Output of a DFT surrogate for possibly hypothetical materials (not calculations)

Sc4AlTe2Cu [P2/m] / ML-DFT-r2SCAN / shear modulus: 35.0 GPa
Zr5GaBi [Pm, #6] / ML-DFT-r2SCAN / shear modulus: 46.2 GPa
LiAl4Ag3F24 [Pbca] / ML-DFT-r2SCAN / shear modulus: 27.3 GPa
YAu4Al [I212121, #24] / ML-DFT-r2SCAN / shear modulus: 31.1 GPa
Cu6TiMoSe8 [P-42m] / ML-DFT-r2SCAN / shear modulus: 23.1 GPa
La17FeSn6O36 [P1] / ML-DFT-r2SCAN / shear modulus: 31.6 GPa
La20FeCo7Cu4 [R3m, #160] / ML-DFT-PBEsol / shear modulus: 12.0 GPa
HfMn4Sn [F-43m, #216] / ML-DFT-r2SCAN / shear modulus: 61 GPa
TaFe3C [P4/mmm] / ML-DFT-r2SCAN / shear modulus: 100 GPa
PbGe3Se4 [R3m, #160] / ML-r2SCAN+rVV10 / shear modulus: 20.9 GPa
NbAu4 [I4/m, #87] / ML-r2SCAN+rVV10 / shear modulus: 47.4 GPa
Tm2PdSi3 [P6/mmm] / ML-DFT-r2SCAN / shear modulus: 71 GPa